Estimates, from a fitted model

For each compound: ML-estimated lattice thermal conductivity [W m⁻¹ K⁻¹]; ML-estimated melting temperature [K]; ML-estimated mean atomic volume [Å³]; ML-estimated ΔH_f [eV/atom]; ML-estimated bulk modulus [GPa]
CoOsSb6 = 3.28 1100 23 -0.16 100
Tm6SeO12 = 3.60 2200 12.7 -3.4 170
La0.5251Gd0.3649Fe4Sb12.02 = 1.32 1200 23 -0.23 90
Hf0.29Mn1.06P0.9Zr0.75 = 10.4 2100 14.9 -1.0 150
CdHf(NiSb)2 = 2.54 1400 19.2 -0.52 100
Pb0.96Sn0.04S = 1.52 1300 26 -0.50 53
BaAg2Te2 = 0.498 1300 30 -0.9 39
RbBeP = 5.5 1400 23 -0.55 38
Cu0.7Na0.3InTe2 = 1.07 950 30 -0.42 33
KSrAl2P3 = 3.21 1500 24 -1.0 43
Mg2Tl2Yb = 2.45 910 26 -0.30 41
BaBe4Tl2Zn2Te8 = 1.19 1200 28 -0.60 36
La3SnSbTe7 = 0.63 1400 32 -1.2 40
Cd3P10Au2 = 2.48 1100 20 -0.16 74
Si0.04Ge0.96S2 = 4.39 1100 24 -0.46 22
Cu3BiSe4 = 2.48 930 23 -0.23 61